This document contains no calculations or measurements, only machine-learned estimates of what each named method would give. Some random noise has been added.

Going by surrogate HSE06, the association energy (energy released on pairing, with all species neutral) for a complex of the Cu_i defect and the Nb_Ge substitutional defect at nearest-neighbour separation in Ge (Fd-3m) should be 2.05 eV.
The table lists the surrogate HSE06 binding energy for vanadium on the Si sublattice and Co substituting for Si on neighbouring sites in SiGe (remark: all defects neutral) as about 1.40 eV.
Next is Zr occupying one Ge site directly beside Pt at an interstitial site in SiGe, ordered as zinc blende (the real alloy is random), where surrogate HSE06 puts the pairing energy (isolated neutral defects minus neutral pair, positive if bound) at about 3.23 eV.
The surrogate HSE06 value of the binding energy (drop in energy from two distant neutral defects to one neutral pair) for the nearest-neighbour pair of Ag on the Si sublattice and the Mn interstitial in Si is about 1.9 eV.
For germanium with a single Fe atom replacing Ge sitting right next to Cr at a site normally held by Ge, the surrogate HSE06 pair binding energy (neutral charge states, negative if unbound) is about 1.6 eV.
The surrogate HSE06 data give the pair dissociation energy (energy needed to split the neutral pair into isolated neutral defects) for Sb on the Si sublattice as a nearest neighbour of Y substituting for Si in SiGe (F-43m) as 1.5 eV.
